Predictions of a model fitted to DFT for real and hypothetical materials (not first-principles results)

ML-r²SCAN with HSE06 band edges gives interstitial O in HfO2 (P63/m) (remark: further charges may be stable) a (1+/0) CTL above the VBM of 0.93 eV.
ML-r²SCAN with HSE06's shift predicts that amorphous Cu76Sr24 oxide (remark: a learned potential made the glass; this method failed a lab check) has an estimated Eg (Tauc) of 3.34 eV.
ML-PBEsol + spin-orbit coupling predicts that BaTiNb3InS9 (P6_3/mcm) has a bulk resistivity at room temperature of 94 μΩ cm.
ML-r2SCAN predicts that Sr6PtGa2P (Pmmm) has a free-carrier plasma frequency of 1.96 eV.